Surrogate-model predictions

According to surrogate HSE06, the Al_Si-Be_Si pair in 3C-SiC has an energy released by the reaction Al_Si(0) + Be_Si(0) → Al_Si–Be_Si(0) of 0.19 eV.
According to ML-estimated HSE06, a complex of a Mg atom occupying a Hf site and Se in place of one O atom in baddeleyite-type HfO2 has a binding energy (attraction positive) for Mg_Hf(0) + Se_O(+6) → Mg_Hf–Se_O(+6) of 3.39 eV.
According to ML-estimated HSE06, substitutional Y on the Ga sublattice next to interstitial F in wurtzite GaN (P63mc) has a fixed-charge binding energy (q = +1) of 0.55 eV.
At the estimated HSE06 level, the Ag_Si-Mg_Si pair in silicon shows a binding energy (positive if they attract) (Ag_Si(+1) + Mg_Si(0) → Ag_Si–Mg_Si(+1)) of 2.08 eV.
According to ML-predicted HSE06, the 1NN complex of Hf on the Ga sublattice with the I_As substitutional defect in zinc-blende GaAs (F-43m) has a binding energy (attraction positive) for Hf_Ga(+1) + I_As(0) → Hf_Ga–I_As(+1) of 0.3 eV.
According to ML-HSE06, one Cd atom in place of a host Ga atom adjacent to a single P atom replacing O in β-Ga2O3 has a binding energy of the pair in charge state 0 of 0.51 eV.